A fitted model's guesses for possibly hypothetical materials (not calculations):

When the Mo2C(010) [Pbcn]/GaN(0001) [P63/mmc] contact is calculated with ML-r2SCAN+rVV10 with HSE06 band edges (remark: this method failed a lab check), the hole Schottky barrier is 1.88 eV.

When the Ni2In3(10-10) [P-3m1]/ZrOS(110) [P213] contact is calculated with ML-r2SCAN+rVV10 with HSE06 band edges (remark: this method failed a lab check), the hole Schottky barrier is 2.51 eV.

We ran ML-r2SCAN+rVV10 with HSE06 band edges on the HfSi(210) [Pnma]/PbPo(111) [Fm-3m] contact (remark: this method failed a lab check) and found that its hole Schottky barrier is 0.38 eV.

We ran ML-r2SCAN+rVV10 with HSE06 band edges on the Bi(01-12) [R-3m]/ZnSiN2(010) [Pna21] contact, fit 2 (remark: this method failed a lab check) and found that its hole Schottky barrier is 2.40 eV.

We ran ML-r2SCAN+rVV10 with HSE06 band edges on the NdZn(110) [Pm-3m]/Ba3P4(110) [Fdd2] contact, fit 3 (remark: this method failed a lab check; 4f levels left out) and found that its hole Schottky barrier is 0.95 eV.

When the TmIn3(110) [Pm-3m]/MgB4(001) [Pnma] contact is calculated with ML-r2SCAN+rVV10 with HSE06 band edges (remark: this method failed a lab check; 4f levels left out), the hole Schottky barrier is -0.14 eV.

When the V2AlC(0001) [P63/mmc]/SrSe(100) [Fm-3m] contact, fit 2 is calculated with ML-r2SCAN+rVV10 with HSE06 band edges (remark: this method failed a lab check), the hole Schottky barrier is 2.82 eV.

We ran ML-r2SCAN+rVV10 with HSE06 band edges on Fm-3m Ca(100) on P3221 SiO2(01-11) (remark: this method failed a lab check) and found that its hole Schottky barrier is 6.12 eV.